# ML estimates (not simulated directly)

With ML-r2SCAN, we obtain for CoNiB₂ in Pnma a mean linear thermal expansion at 300 K of 8 ppm/K.
Calculations on Mg2Si5N8 in Cc with ML-r2SCAN yield a mean linear thermal expansion at 300 K of 3 ppm/K.
With ML-r²SCAN, quasi-harmonic to first order, we obtain for Sc₃Sb₅O₁₂ in I4̄3m a mean linear thermal expansion at 300 K by r2SCAN of 11 10⁻⁶/K.
Calculations on Y2Si in I4/mcm with ML-r2SCAN yield a mean linear thermal expansion at 300 K of 10 ppm/K.
Calculations on BaGdAlO₄ in P2₁2₁2₁ with ML-r²SCAN, quasi-harmonic to first order yield a mean linear thermal expansion at 300 K by r2SCAN of 10 10⁻⁶/K.
With ML-r2SCAN, we obtain for Zr₄CoN₂ in Cmcm a mean linear thermal expansion at 300 K of 7 ppm/K.
Calculations on ZnSiTeO₆ in Cc with ML-r²SCAN, quasi-harmonic to first order yield a mean linear thermal expansion at 300 K by r2SCAN of 5 10⁻⁶/K.
With ML-r²SCAN+rVV10, quasi-harmonic to first order, we obtain for Sr₃In₂O₆ in I4/mmm a mean linear thermal expansion at 300 K by r2SCAN of 12 10⁻⁶/K.